# Surrogate-model predictions for known or invented materials

We ran ML-DFT (r2SCAN) on LaIr5 on AlSb(110) and found that its energy per unit interface area is -0.65 J/m².
When ErSi on β-Ga2O3(100) is calculated with ML-DFT (r2SCAN), the energy per unit interface area is -4.16 J/m².
We ran ML-DFT (r2SCAN) on FeGe on Si (110), with Hf segregation and found that its energy per unit interface area is 0.73 J/m².
When TiP on β-Ga2O3 (100) is calculated with ML-DFT (r2SCAN), the energy per unit interface area is -0.83 J/m².
We ran ML-DFT (r2SCAN) on Gd3Si5 on CdTe (001) and found that its energy per unit interface area is -0.06 J/m².
We ran ML-DFT (r2SCAN) on AgZn on AlN (000-1) and found that its energy per unit interface area is 1.70 J/m².
We ran ML-DFT (r2SCAN) on Be on N-terminated diamond (111) and found that its energy per unit interface area is 3.87 J/m².
We ran ML-DFT (r2SCAN) on AuIn2 on ZnTe (001) and found that its energy per unit interface area is 0.53 J/m².
We ran ML-DFT (r2SCAN) on Mo8P5 on c-BN (110) and found that its energy per unit interface area is 3.85 J/m².
We ran ML-DFT (r2SCAN) on V4As3 on GaN(0001) and found that its energy per unit interface area is 1.71 J/m².
We ran ML-DFT (r2SCAN) on Y3Ge5 on AlGaN2(000-1) and found that its energy per unit interface area is 0.84 J/m².
When Sb on AlGaN2(10-10) is calculated with ML-DFT (r2SCAN), the energy per unit interface area is 1.69 J/m².
When MgRh on β-Ga2O3(010) is calculated with ML-DFT (r2SCAN), the energy per unit interface area is 0.19 J/m².
We ran ML-DFT (r2SCAN) on HfRh on BeTe (110) and found that its energy per unit interface area is 0.39 J/m².
We ran ML-DFT (r2SCAN) on MoNi4 on GaN(0001) and found that its energy per unit interface area is 2.07 J/m².
We ran ML-DFT (r2SCAN) on ZrNi2Ga on InP (100) and found that its energy per unit interface area is -0.13 J/m².
When TaSi2 on diamond (110) is calculated with ML-DFT (r2SCAN), the energy per unit interface area is 4.23 J/m².
When Zr3Cu4Si2 on Ga2AsSb (001) is calculated with ML-DFT (r2SCAN), the energy per unit interface area is 0.37 J/m².
When VIr on AlGaN2(000-1) is calculated with ML-DFT (r2SCAN), the energy per unit interface area is 0.94 J/m².
When Pt2Sn3 on ZnTe (001) is calculated with ML-DFT (r2SCAN), the energy per unit interface area is 0.75 J/m².
We ran ML-DFT (r2SCAN) on Nb6C5 on Ge (110) and found that its energy per unit interface area is 1.10 J/m².
We ran ML-DFT (r2SCAN) on Cu3Se2 on InGaP2(110) and found that its energy per unit interface area is 0.30 J/m².
We ran ML-DFT (r2SCAN) on Rh3Te2 on Si (111), with O segregation and found that its energy per unit interface area is -1.83 J/m².
When NbPt2 on InAlP2 (110) is calculated with ML-DFT (r2SCAN), the energy per unit interface area is 0.75 J/m².
When La3In on SiGe (100) is calculated with ML-DFT (r2SCAN), the energy per unit interface area is -1.41 J/m².
We ran ML-DFT (r2SCAN) on WNi4 on CdSe (0001) and found that its energy per unit interface area is 1.13 J/m².
We ran ML-DFT (r2SCAN) on HfW2 on AlSb (001) and found that its energy per unit interface area is 0.94 J/m².
We ran ML-DFT (r2SCAN) on PtGe2 on Si(110) and found that its energy per unit interface area is 0.42 J/m².
When Pt2Si on GaAs (100) is calculated with ML-DFT (r2SCAN), the energy per unit interface area is 0.86 J/m².
We ran ML-DFT (r2SCAN) on Ti3Au on GaAs (110) and found that its energy per unit interface area is 0.16 J/m².
When MoP on Ge (111) is calculated with ML-DFT (r2SCAN), the energy per unit interface area is 1.31 J/m².
When Ti2AlC on diamond (111) is calculated with ML-DFT (r2SCAN), the energy per unit interface area is 0.87 J/m².